ML-r²SCAN+rVV10 gives glassy Ta$_{0.57}$Ba$_{0.28}$Ti$_{0.15}$O$_{2.005}$ (remark: a learned potential made the glass) a mass per unit volume of 6.61 g/cc.
ML-r²SCAN+rVV10 predicts that glassy P$_{0.14}$Te$_{0.73}$Se$_{0.13}$ (remark: a learned potential made the glass) has a mass per unit volume of 5.27 g/cc.
ML-r²SCAN predicts that melt-quenched amorphous Co$_{0.55}$Cu$_{0.31}$Pt$_{0.11}$Mo$_{0.03}$ (remark: a learned potential made the glass) has a mass per unit volume of 10.56 g/cc.
ML-r²SCAN+rVV10 predicts that glassy Ti$_{0.08}$As$_{0.45}$Se$_{0.47}$ (remark: a learned potential made the glass) has a mass per unit volume of 4.46 g/cc.
ML-r²SCAN predicts that melt-quenched amorphous Sc$_{0.5}$Ni$_{0.37}$Si$_{0.13}$ (remark: a learned potential made the glass) has a mass per unit volume of 4.78 g/cc.
ML-r²SCAN+rVV10 predicts that glassy silicon aluminum oxynitride (Al/(Si+Al) = 0.4, N/(N+O) = 0.47) (remark: a learned potential made the glass) has a mass per unit volume of 2.91 g/cc.
ML-r²SCAN+rVV10 predicts that glassy Zr$_{0.47}$Ti$_{0.24}$B$_{0.2}$Hf$_{0.09}$O$_{1.9}$ (remark: a learned potential made the glass) has a mass per unit volume of 4.99 g/cc.
ML-r²SCAN+rVV10 predicts that glassy Nb$_{0.18}$Sb$_{0.53}$S$_{0.29}$ (remark: a learned potential made the glass) has a mass per unit volume of 5.36 g/cc.
ML-r²SCAN+rVV10 gives glassy In$_{0.13}$Sn$_{0.06}$As$_{0.15}$Se$_{0.66}$ (remark: a learned potential made the glass) a mass per unit volume of 4.91 g/cc.
ML-r²SCAN gives melt-quenched amorphous Co$_{0.49}$Nb$_{0.34}$Fe$_{0.17}$ (remark: a learned potential made the glass) a mass per unit volume of 8.66 g/cc.
ML-r²SCAN+rVV10 predicts that amorphous Zr62Ir38 oxynitride with 43% N (remark: a learned potential made the glass) has a mass per unit volume of 7.30 g/cc.
ML-r²SCAN+rVV10 predicts that glassy Ge$_{0.4}$Sb$_{0.03}$Te$_{0.22}$Se$_{0.35}$ (remark: a learned potential made the glass) has a mass per unit volume of 4.97 g/cc.